Ba4SrAl5Si (P-6m2) by ML-DFT-r2SCAN -> wavelength of the dip in reflectivity 478 nm
TaCo6Ge (P4/mmm) by ML-DFT-r2SCAN -> wavelength of the dip in reflectivity 465 nm
Ca4Ni3Ga (Pmm2) by ML-DFT-r2SCAN -> wavelength of the dip in reflectivity 502 nm
Y5PtAs4 (I4/mmm) by ML-DFT-r2SCAN -> wavelength of the dip in reflectivity 614 nm
MgCu4As2 (R-3m) by ML-DFT-r2SCAN -> wavelength of the dip in reflectivity 417 nm
Yb2Ni4GaAs3 (P-4m2) by ML-DFT-r2SCAN -> wavelength of the dip in reflectivity 431 nm
Y2Ga10Ni3Mo (Immm) by ML-DFT-r2SCAN -> wavelength of the dip in reflectivity 506 nm
Co6GaGe (P4/mmm) by ML-DFT-r2SCAN -> wavelength of the dip in reflectivity 436 nm
V5InAl6 (R-3m) by ML-DFT-r2SCAN -> wavelength of the dip in reflectivity 512 nm
Sc4SbTe2S (P2/m) by ML-DFT-r2SCAN -> wavelength of the dip in reflectivity 494 nm
MgTaCuZn (F-43m) by ML-DFT-r2SCAN -> wavelength of the dip in reflectivity 465 nm
Au2Zn7 (P-3m1) by ML-DFT-r2SCAN -> wavelength of the dip in reflectivity 535 nm
Y6C2PSe3 (C2/m) by ML-DFT-r2SCAN -> wavelength of the dip in reflectivity 406 nm
Ba7Sr2Al2AgPd12 (P4/mmm) by ML-DFT-r2SCAN -> wavelength of the dip in reflectivity 476 nm
YPt2 (I4/mmm) by ML-DFT-r2SCAN -> wavelength of the dip in reflectivity 596 nm
PrPtAg (P-62m) by ML-DFT-r2SCAN -> wavelength of the dip in reflectivity 512 nm
Mn4Pd5Pt (C2/m) by ML-DFT-r2SCAN -> wavelength of the dip in reflectivity 593 nm
Zr3CoCuNi3B (P6/mmm) by ML-DFT-r2SCAN -> wavelength of the dip in reflectivity 558 nm
Zn4InRh (I4/mmm) by ML-DFT-r2SCAN -> wavelength of the dip in reflectivity 510 nm
Zn15Ag21Sn3Ru2Pt2 (R-3m) by ML-DFT-r2SCAN -> wavelength of the dip in reflectivity 484 nm
Zr4TiAl2Zn4As2 (R-3m) by ML-DFT-r2SCAN -> wavelength of the dip in reflectivity 494 nm
MgAg2Ge3RhW7 (P4/mmm) by ML-DFT-r2SCAN -> wavelength of the dip in reflectivity 457 nm
ScRuPdAl (Pmmm) by ML-DFT-r2SCAN -> wavelength of the dip in reflectivity 450 nm
Ca4Mn3SbO12 (P-1) by ML-r2SCAN+U -> wavelength of the dip in reflectivity 528 nm
Hf3Sn3MoIr5Pd (P-62m) by ML-DFT-r2SCAN -> wavelength of the dip in reflectivity 565 nm
Ge2BiAs2Ir4S12 (I41/a) by ML-DFT-r2SCAN -> wavelength of the dip in reflectivity 557 nm
MgSc6Sn6 (I-42d) by ML-DFT-r2SCAN -> wavelength of the dip in reflectivity 497 nm
Bi6Ge2As3Se (C2/m) by ML-DFT-r2SCAN -> wavelength of the dip in reflectivity 605 nm
MgHfCoTi (P4mm) by ML-DFT-r2SCAN -> wavelength of the dip in reflectivity 479 nm
Sc4Ir3Sr (P4/mmm) by ML-DFT-r2SCAN -> wavelength of the dip in reflectivity 432 nm
HfVMoPd (F-43m) by ML-DFT-r2SCAN -> wavelength of the dip in reflectivity 457 nm
Ag6AuBi (P4/mmm) by ML-DFT-r2SCAN -> wavelength of the dip in reflectivity 497 nm